Output of a DFT surrogate (not simulated directly)

Compound	Theory	Remark	VBO (film − the substrate) [eV]
thallium hexachloroplatinate (100) on top of iridium trifluoride (011̄2)	ML-r2SCAN+rVV10 with HSE06 band edges	-	-0.7
Fd-3m MgAl2O4(100) on I-42d CuInS2(110)	ML-r2SCAN+rVV10 with HSE06 band edges	-	-3.3
beryllium selenide (110) on top of Sm₂O₂Se(011̄1)	ML-r2SCAN+rVV10 with HSE06 band edges	4f levels left out	0.0
RbTmS₂(101̄4) on top of thallium bromide (110), fit 2	ML-r2SCAN+rVV10 with HSE06 band edges	4f levels left out	0.2
P-3m1 MgCl2(0001) on P42/mnm SnO2(101), fit 2	ML-r2SCAN+rVV10 with HSE06 band edges	-	-0.7
barium magnesium tungstate (110) on top of copper gallium diselenide (101)	ML-r2SCAN+rVV10 with HSE06 band edges	-	-2.7
nickel chloride (0001) on top of boron arsenide (110)	ML-r2SCAN+rVV10 with HSE06 band edges	-	-2.6
barium fluoride (111) on top of potassium azide (100)	ML-r2SCAN+rVV10 with HSE06 band edges	-	-3.0
Sr₃Ti₂O₇(001) on top of hexagonal molybdenum ditelluride (0001)	ML-r2SCAN+rVV10 with HSE06 band edges	-	-0.2
R-3m Cs2O(0001) on Pm-3m PbTiO3(110)	ML-r2SCAN+rVV10 with HSE06 band edges	-	2.1
thallium monoselenide (100) on top of bismuth metasilicate (100)	ML-r2SCAN+rVV10 with HSE06 band edges	-	2.4
Rb₂HgO₂(001) on top of SrAu₂O₄(112)	ML-r2SCAN+rVV10 with HSE06 band edges	-	0.3
rhombohedral indium monoselenide (0001) on top of silicon(100)	ML-r2SCAN+rVV10 with HSE06 band edges	-	0.0
cadmium telluride (111)A on top of silver aluminum telluride (110)	ML-r2SCAN+rVV10 with HSE06 band edges	-	0.0
Pnma CaTiO3(010) on Fm-3m CaSe(100)	ML-r2SCAN+rVV10 with HSE06 band edges	-	-2.6
lead fluoride (111) on top of cubic boron nitride (110)	ML-r2SCAN+rVV10 with HSE06 band edges	-	-1.2
Pnma SrZnO2(101) on I41/amd Mg2NF(001)	ML-r2SCAN+rVV10 with HSE06 band edges	-	-1.3
barium fluoride (110) on top of strontium fluoride (111)	ML-r2SCAN+rVV10 with HSE06 band edges	-	0.2
barium zinc fluoride (110) on top of trigonal silica(101̄1), fit 2	ML-r2SCAN+rVV10 with HSE06 band edges	-	0.4
Pnma LaAsTe(100) on P212121 GeF2(100)	ML-r2SCAN+rVV10 with HSE06 band edges	-	3.0
scandium tantalate (110) on top of cobalt chromite (110)	ML-r2SCAN+rVV10 with HSE06 band edges	-	-1.9
cubic lead titanate (110) on top of zirconium disulfide (0001)	ML-r2SCAN+rVV10 with HSE06 band edges	-	0.6
hexagonal copper aluminum oxide (101̄0) on top of calcium fluoride (110), fit 2	ML-r2SCAN+rVV10 with HSE06 band edges	-	4.3
tristrontium silicate (101) on top of tetragonal hafnium oxide (101)	ML-r2SCAN+rVV10 with HSE06 band edges	-	0.8
I4/mmm PbF4(001) on I4/mcm KN3(001)	ML-r2SCAN+rVV10 with HSE06 band edges	-	-3.2
AgYTe₂(001) on top of germanium(110)	ML-r2SCAN+rVV10 with HSE06 band edges	-	-0.8
Pnma LaGaO3(100) on R-3m Ba3V2O8(01-12)	ML-r2SCAN+rVV10 with HSE06 band edges	-	0.3
NbBO₄(110) on top of platinum tetrafluoride (100)	ML-r2SCAN+rVV10 with HSE06 band edges	-	-0.3
R-3m CdCl2(0001) on I-4 Cu2ZnSnS4(001)	ML-r2SCAN+rVV10 with HSE06 band edges	-	-3.7
HfGeTe₄(010) on top of tin dioxide (110)	ML-r2SCAN+rVV10 with HSE06 band edges	-	3.3
cubic cadmium selenide (100) on top of indium monoselenide (0001) (P6₃/mmc)	ML-r2SCAN+rVV10 with HSE06 band edges	-	0.5
gadolinium aluminate (100) on top of barium zincate (011̄2)	ML-r2SCAN+rVV10 with HSE06 band edges	4f levels left out	-0.8